Machine-learning estimates for known or invented materials (not calculations)

ML-DFT-r2SCAN gives VSi2 on a GaN(000-1) substrate an interfacial energy per unit area (γ_int) of 1.86 J m-2.